Output of a DFT surrogate for real and hypothetical materials:

Y₂₃.₇Si₁₇.₂O₃₇.₂N₂₁.₉ glass by ML-r2SCAN meta-GGA (remark: a learned potential made the glass) → predicted band gap E_g including band-tail states 3.29 eV
silicon lanthanum aluminum oxide glass (Si₀.₇₂La₀.₁₇Al₀.₁₁O₁.₈₆) by ML-r2SCAN meta-GGA (remark: a learned potential made the glass) → predicted band gap E_g including band-tail states 4.44 eV
Al₃₃.₃Si₈.₉O₃₈.₂N₁₉.₇ glass by ML-r2SCAN meta-GGA (remark: a learned potential made the glass) → predicted band gap E_g including band-tail states 3.20 eV
yttrium aluminum silicon tantalum oxide glass (Y₀.₃₃Al₀.₂₈Si₀.₂₁Ta₀.₁₈O₁.₇₈₅) by ML-HSE06 hybrid DFT (remark: a learned potential made the glass) → predicted band gap E_g including band-tail states 5.26 eV
S-Ge-Ga glass (29 at.% Ge and 12 at.% Ga, balance S) by ML-r2SCAN+D3 (remark: a learned potential made the glass) → predicted band gap excluding tail states 2.13 eV
amorphous Si67Al28Ti5 oxynitride with 11% N by ML-HSE06 hybrid DFT (remark: a learned potential made the glass) → predicted band gap E_g including band-tail states 3.94 eV
Zn₄₄Ta₅.₄O₃₆.₄N₁₄.₂ glass by ML-HSE06 hybrid DFT (remark: a learned potential made the glass) → predicted band gap E_g including band-tail states 2.91 eV
aluminum silicon magnesium scandium oxide glass (Al₀.₃₃Si₀.₃₄Mg₀.₂₆Sc₀.₀₇O₁.₅₄) by ML-r2SCAN meta-GGA (remark: a learned potential made the glass) → predicted band gap E_g including band-tail states 4.28 eV
amorphous As27Ge14S59 by ML-r2SCAN+D3 (remark: a learned potential made the glass) → predicted band gap excluding tail states 2.22 eV
Se-Si-Te-Ge glass (17 at.% Si, 5 at.% Te and 4 at.% Ge, balance Se) by ML-r2SCAN+D3 (remark: a learned potential made the glass) → predicted band gap excluding tail states 1.80 eV
yttrium scandium aluminum silicon oxide glass (Y₀.₃₁Sc₀.₂₇Al₀.₂₄Si₀.₁₈O₁.₅₉) by ML-r2SCAN meta-GGA (remark: a learned potential made the glass) → predicted band gap E_g including band-tail states 4.35 eV
amorphous Y53Si31Mg16 oxide by ML-HSE06 hybrid DFT (remark: a learned potential made the glass) → predicted band gap E_g including band-tail states 5.40 eV